Surrogate-model predictions

Within ML-estimated r²SCAN+rVV10, Cu₆Sn₅(100) (C2/c) on top of TiSi(110) (Pnma) is found to have a work of separation of 2.35 J/m².

Within ML-estimated r²SCAN+rVV10, BaO-terminated BaTiO₃(001) (cubic perovskite type) with an Ag(111) overlayer (remark: this method failed a lab check: a work of adhesion's change between two substrates) is found to have a work of separation of 0.61 J/m².

ScAlN₂(010) (Pmc2₁) [wurtzite (10-10)] on top of SiC₂N₄(110) (Pn3̄m) was studied in ML-estimated r²SCAN+rVV10, where its work of separation equals 0.83 J/m².

Within ML-estimated r²SCAN+rVV10, Fe(110) on WO3(010) (monoclinic tungsten trioxide structure) (remark: this method failed a lab check: a work of adhesion's change between two substrates) is found to have a work of separation of 1.48 J/m².

HfTe₃(001) (P2₁/m) on top of PtCoO₂(0001) (R3̄m) was studied in ML-estimated r²SCAN+rVV10, where its work of separation equals 2.91 J/m².

Pnma SrZrO3(001) on Pm-3m ScF3(110) was studied in ML-estimated r²SCAN+rVV10, where its work of separation equals 2.29 J/m².

NiGe(111) (MnP type) with a Ce(111) overlayer was studied in ML-estimated r²SCAN+rVV10 (remark: this method has passed no lab check, and failed one on pairs that react), where its work of separation equals 2.87 J/m².

AuSn(101̄1) (P6₃/mmc) on top of PdTe(101̄1) (P6₃/mmc) was studied in ML-estimated r²SCAN+rVV10, where its work of separation equals 1.69 J/m².

Within ML-estimated r²SCAN+rVV10, Li₂O(111) (Fm3̄m) on top of GdScO₃(100) (Pnma) is found to have a work of separation of 0.92 J/m².

HoTl(110) (Pm3̄m) on top of Zn₂PN₃(100) (Cmc2₁) was studied in ML-estimated r²SCAN+rVV10 (remark: this method failed a lab check: work of separation), where its work of separation equals 1.94 J/m².

TiB₂(101̄2) (P6/mmm) on top of YbIn(111) (Pm3̄m) was studied in ML-estimated r²SCAN+rVV10, where its work of separation equals 2.65 J/m².

MnO₂(101) (P4₂/mnm) on top of OsSb₂(010) (Pnnm) was studied in ML-estimated r²SCAN+rVV10, where its work of separation equals 1.32 J/m².

P21/m PbTi3O7(101) on P-6m2 GaSe(0001) was studied in ML-estimated r²SCAN+rVV10, where its work of separation equals 0.25 J/m².

Within ML-estimated r²SCAN+rVV10, Ibam Ti6Ge5(010) on Pnma GeSe(001) (remark: this method failed a lab check: work of separation) is found to have a work of separation of 1.39 J/m².

Within ML-estimated r²SCAN+rVV10, Ti₆O(0001) (P3̄1c) on top of AlTi₄N₃(0001) (P6₃/mmc) is found to have a work of separation of 4.8 J/m².

Within ML-estimated r²SCAN+rVV10, Co₂Si(001) (Pnma) on top of CoGe(100) (C2/m) is found to have a work of separation of 4.69 J/m².

Pt(111) (Fm3̄m) on top of VN(100) (Fm3̄m) was studied in ML-estimated r²SCAN+rVV10, where its work of separation equals 2.61 J/m².

MgCu₂(111) (Fd3̄m) on top of Ta₂O₅(100) (C2/c) was studied in ML-estimated r²SCAN+rVV10 (remark: this method failed a lab check: work of separation), where its work of separation equals 1.32 J/m².

Within ML-estimated r²SCAN+rVV10, P6/mmm YCo5(10-10) on R-3c GaF3(01-12) (remark: this method failed a lab check: work of separation) is found to have a work of separation of 2.05 J/m².

Fm-3m Co2FeAl(111) on F-43m BeS(111)A was studied in ML-estimated r²SCAN+rVV10 (remark: this method failed a lab check: work of separation), where its work of separation equals 2.1 J/m².

Within ML-estimated r²SCAN+rVV10, MnTiO₃(011̄2) (R3̄) on top of AlGaN₂(100) (Pmc2₁) [wurtzite (11-20)] is found to have a work of separation of 3.21 J/m².

Within ML-estimated r²SCAN+rVV10, MgCu₂(110) (Fd3̄m) on top of Ba₃MgNb₂O₉(112̄0) (P3̄m1) (remark: this method failed a lab check: work of separation) is found to have a work of separation of 1.26 J/m².

Within ML-estimated r²SCAN+rVV10, P4/nmm ThOTe(001) on P213 RuSi(100) is found to have a work of separation of 0.86 J/m².

Within ML-estimated r²SCAN+rVV10, Li(111) (Im3̄m) on top of K(111) (Im3̄m) is found to have a work of separation of 0.41 J/m².